V2MgO4 (P63/m) by ML-r2SCAN meta-GGA => bulk modulus 161 GPa
AlGaN2 (010) [wurtzite (10-10)]/rhombohedral GeTe (11-20) by ML-r2SCAN+rVV10 with HSE06 band edges => valence offset (film less substrate) -2.47 eV
Pb0.5Ba0.5ZrO3/Sr0.5Ba0.5ZrO3 heterojunction on LSAT(001) by an ML model of a dielectric-dependent hybrid with spin–orbit coupling (remark: this method failed a lab check) => electron barrier from the first layer into the second 0.54 eV
Al (100) contact to 1L BiOCl by ML-r2SCAN+rVV10 => unrelaxed work of separation 0.23 J/m²